Properties predicted by machine learning for known or invented materials

Formula & Symmetry & System & Method & Remark & Result \\
\hline
Pt8Al2Zn & C2/m & - & ML-r2SCAN meta-GGA & - & predicted E$_{gap}$ 0.00 eV \\
TiScP glass (atomic ratio Ti:Sc:P = 61:23:16) & - & - & ML-r2SCAN meta-GGA & a learned potential made the glass; the modulus is about 15% above a fully relaxed glass's & Young's modulus of elasticity 101 GPa \\
NiTi on amorphous HfSiO4 & - & - & ML-r2SCAN meta-GGA & a learned potential made the glass & work of separation W$_{sep}$ without relaxation 2.32 J/m2 \\
InAs/In0.8125Al0.1875As on MgTe(001) & - & - & ML-HSE06+SOC & this method failed a lab check & valence band offset ΔE$_v$ (positive if lower in the second layer) 0.04 eV \\
Ta–La–Nb–O glass (15.8 at.% Ta, 15.5 at.% La, 1.7 at.% Nb and 67 at.% O) & - & - & ML-r2SCAN meta-GGA & a learned potential made the glass & dielectric constant κ (static) 21.0 \\
Sc6GaSiRu8 & C2/m & - & ML-r2SCAN meta-GGA & - & formation enthalpy -0.60 eV atom⁻¹ \\
gallium antimonide channel with an a-Sc$_{0.9}$B$_{0.1}$O$_{1.5}$ dielectric & - & - & ML-r²SCAN with hybrid band edges & a learned potential made the glass; this method failed a lab check & conduction band offset ΔE$_c$ (positive if lower in the semiconductor) 2.33 eV \\
orthorhombic RaSrMgCd$_6$P$_6$ & P222 & - & ML-r²SCAN+rVV10 & - & CBM effective mass 0.154 m₀ \\
TiTc(100)/potassium iodide (100) interface & - & - & ML-r²SCAN+rVV10 with HSE06 band edges & this method failed a lab check & n-type Schottky barrier height 0.97 eV \\
Pm-3m YZn(110) on P42/mnm IrO2(100) & - & - & ML-r²SCAN+rVV10 & this method failed a lab check & work of separation (WoS) 4.92 J/m2 \\
tetragonal GeS$_2$(101) surface & I$\bar{4}$2d & from the bulk band edges & ML-r²SCAN+rVV10 & - & VBM depth below vacuum 6.68 eV \\
SrSnS$_3$/BaSn$_{0.5}$Ge$_{0.5}$O$_3$ (substrate: Sr$_{0.5}$Pb$_{0.5}$HfO$_3$(001)) & - & - & an ML model of a dielectric-dependent hybrid+SOC & this method failed a lab check & conduction band offset ΔE$_c$ (positive if lower in the first layer) -1.27 eV \\
orthorhombic CdInSbTe & Pmn2$_1$ & - & ML-r2SCAN meta-GGA & - & static ε$_r$ 13.6 \\
SrBiGaS4 & Cmm2 & - & ML-r²SCAN+rVV10 & - & shear modulus 24.7 GPa \\
β-(Al$_{0.125}$Ga$_{0.875}$)$_2$O$_3$/β-In$_2$O$_3$ (substrate: β-Ga$_2$O$_3$(010)) & - & - & an ML model of a dielectric-dependent hybrid+SOC & this method failed a lab check & valence band offset ΔE$_v$ (positive if lower in the second layer) -0.15 eV \\
SrBa2YRh & P4/mmm & - & ML-r2SCAN meta-GGA & - & formation enthalpy -0.17 eV atom⁻¹ \\
cubic GaP(110) surface & F$\bar{4}$3m & - & ML-r2SCAN meta-GGA & - & VBM depth below vacuum 5.53 eV \\
4H-SiC channel with an a-Zr$_{0.8}$Sr$_{0.2}$O$_{1.1}$N$_{0.47}$ dielectric & - & - & ML-r²SCAN with hybrid band edges & a learned potential made the glass; this method failed a lab check & conduction band offset ΔE$_c$ (positive if lower in the semiconductor) -0.10 eV \\
InAlP (In content 31.25%)/gallium phosphide (substrate: AlAs$_{0.4375}$P$_{0.5625}$(001)) & - & - & ML-HSE06+SOC & this method failed a lab check & valence band offset ΔE$_v$ (positive if lower in the second layer) -0.43 eV \\
trigonal PbSSbO$_6$ & P$\bar{3}$1c & at 300 K & ML-r²SCAN+U & - & κ$_L$ (isotopically pure) 2.90 W/m·K \\
SrTh & R-3m & - & ML-DFT (PBEsol) & - & resistivity ρ at 300 K 66 μΩ cm \\
monoclinic CuAgZn & C2/m & - & ML-r2SCAN meta-GGA & - & intraband plasma frequency 8.61 eV \\
monoclinic Rb$_2$MoO$_4$ & - & - & ML-r2SCAN meta-GGA & - & static ε$_r$ 6.33 \\
triclinic Li$_3$Sn$_6$AsN$_8$ & P1 & native N interstitial, in the growth that favours it most & ML-r²SCAN with HSE06 band edges & further charges may be stable & defect formation enthalpy with the Fermi energy at midgap 2.77 eV \\
Mg4CaO5 & I4/m & (310) surface & ML-r2SCAN meta-GGA & - & VBM depth below vacuum 4.73 eV \\
Pt$_3$Zr/a-SiO$_2$ stack & - & - & ML-r2SCAN meta-GGA & a learned potential made the glass & work of separation W$_{sep}$ without relaxation 0.78 J/m2 \\
monoclinic Li$_6$TiNbVO$_{12}$ & Cm & - & ML-r2SCAN meta-GGA & - & predicted E$_{gap}$ 2.67 eV \\
TiPdGe on InAlP2(001) & - & - & ML-r²SCAN with HSE06 band edges & this method failed a lab check & n-type Schottky barrier height 1.05 eV \\
BeP2 & C2/c & Bi on P's site & an ML model of the study of a defect (r²SCAN, against HSE06's band edges) & further charges may be stable & E$_{form}$ (mid-gap Fermi level, growth conditions favoring the defect) 1.31 eV \\
orthorhombic P$_4$Se$_5$ & Pna2$_1$ & - & ML-G0W0 with spin-orbit coupling & - & predicted E$_{gap}$ 2.88 eV \\
SiGe$_3$ channel with an a-Sc$_{0.6}$Si$_{0.4}$O$_{1.7}$ dielectric & - & - & ML-r²SCAN with hybrid band edges & a learned potential made the glass; this method failed a lab check & conduction band offset ΔE$_c$ (positive if lower in the semiconductor) 2.91 eV \\
1L-WSSe (S side down) on an antimony(0001) electrode & - & - & ML-r²SCAN+rVV10 & - & ideal work of separation (unrelaxed) 0.25 J/m2 \\